Surrogate-model predictions (not simulated directly).

[ML-r2SCAN on a learned potential's paths] Ca3 Li1 O6 Os1 (space group R-3c, No. 167), O vacancy diffusion, ion charge: -2, path: the easiest: migration barrier = 1.1 eV
[ML-HSE06 on a learned potential's paths] K2UO4 (space group I4/mmm), K migration by the interstitial mechanism, charge: 1, path: the easiest: migration barrier = 0.3 eV
[ML-r2SCAN on a learned potential's paths] H3 O4 Ta1 (space group C2/c, No. 15), H diffusing interstitially, ion charge: 1, path: the easiest: migration barrier = 0.4 eV
[ML-r2SCAN+rVV10 on a learned potential's paths] In2 Te4 Zn1 (space group I-4, No. 82), Zn vacancy diffusion, ion charge: 2, path: the easiest: migration barrier = 1.4 eV
[ML-r2SCAN on a learned potential's paths] Ba2Ag2NiO2S2 (space group I4/mmm), Ag migration by the vacancy mechanism, charge: 1, path: the easiest: migration barrier = 0.1 eV
[ML-r2SCAN on a learned potential's paths] O6 Pt2 Sn1 (space group C2/c, No. 15), O vacancy diffusion, ion charge: -2, path: the easiest: migration barrier = 1.8 eV
[ML-r2SCAN on a learned potential's paths] Ni3Cu4Zn (space group P4/mmm), Cu migration by the vacancy mechanism, path: the easiest: migration barrier = 0.8 eV
[ML-HSE06 on a learned potential's paths] Mg1 O6 Te1 Zn2 (space group C2/c, No. 15), Mg vacancy diffusion, ion charge: 2, path: the easiest: migration barrier = 1.7 eV
[ML-r2SCAN on a learned potential's paths] Cu1 Mn2 Ni1 S4 (space group I-42m, No. 121), Ni vacancy diffusion, path: the easiest: migration barrier = 0.9 eV
[ML-r2SCAN on a learned potential's paths] bcc Ti, Ti vacancy diffusion, path: the easiest: migration barrier = 0.3 eV
[ML-HSE06 on a learned potential's paths] Ca1 O11 P4 (space group P21/c, No. 14), P vacancy diffusion, ion charge: 1, path: the easiest: migration barrier = 1.7 eV
[ML-HSE06 on a learned potential's paths] Eu4OI6 (space group P63mc), I migration by the vacancy mechanism, charge: -1, path: the easiest: migration barrier = 0.5 eV